Estimated by a model fitted to DFT

ML-HSE06 predicts that a N-for-O substitution complexed with a Ce vacancy in ceria (CeO2) (Fm-3m) (remark: shallow levels aren't counted) has a (+3/+1) charge transition level above the VBM of 1.72 eV.

estimated HSE06 predicts that a Ti-for-Si substitution complexed with vanadium in an interstitial position in 4H-silicon carbide (P6_3mc) has a pairing energy for Ti_Si^{×} + vanadium_i^{••} -> (Ti_Si-vanadium_i)^{••} (energy cost of separating the pair) of 0.62 eV.

ML-predicted HSE06 predicts that an I-for-O substitution complexed with a Si-for-Hf substitution in monoclinic hafnium oxide has a pairing energy for I_O^{••••} + Si_Hf^{•} -> (I_O-Si_Hf)^{•••••} (energy cost of separating the pair) of 2.51 eV.

ML-HSE06 predicts that an I-for-O substitution complexed with a Ti-for-Zr substitution in baddeleyite (zirconia) has a pairing energy for I_O^{•} + Ti_Zr^{×} -> (I_O-Ti_Zr)^{•} (energy cost of separating the pair) of 0.85 eV.

estimated HSE06 predicts that Ti on In's site next to a vacancy of In in CuAu-I ordered InGaAs2 (P-4m2) (an ordered alloy) has a pairing energy for Fermi level at the valence band maximum (energy cost of separating the pair) of 0.34 eV.

surrogate HSE06 predicts that Na in an interstitial position complexed with vanadium in an interstitial position in diamond-cubic germanium (Fd-3m) (remark: shallow levels aren't counted) has a (+1/0) charge transition level above the VBM of 0.61 eV.

estimated HSE06 gives a Nb-for-Al substitution complexed with a Ta-for-Al substitution in theta-alumina (C2/m) a pairing energy for Fermi level in the middle of the gap (energy cost of separating the pair) of -0.55 eV.

ML-estimated HSE06 predicts that a Ba-for-Al substitution complexed with a Sr-for-Al substitution in wurtzite aluminum nitride (P6_3mc) has a pairing energy for Ba_Al^{•} + Sr_Al^{×} -> (Ba_Al-Sr_Al)^{•} (energy cost of separating the pair) of 0.86 eV.

estimated HSE06 gives a Mg-for-Mo substitution complexed with a Ta-for-Mo substitution in molybdenite (molybdenum disulfide) (P6_3/mmc) a pairing energy for Mg_Mo′′′ + Ta_Mo′ -> (Mg_Mo-Ta_Mo)′′′′ (energy cost of separating the pair) of -1.3 eV.

ML-estimated HSE06 gives a Be-for-Y substitution complexed with an Y vacancy in cubic yttrium oxide (remark: shallow levels aren't counted) a (−1/−2) charge transition level below the CBM of 3.61 eV.

estimated r2SCAN predicts that Be_i diffusion in gallium antimonide (F-43m) (zinc-blende, doubly positive) has a migration barrier of 0.51 eV.

ML-estimated HSE06 predicts that a C-for-Ge substitution complexed with a Si vacancy in zinc-blende SiGe (F-43m) (ordered alloy structure) (remark: shallow levels aren't counted) has a (+1/0) charge transition level above the VBM of 0.04 eV.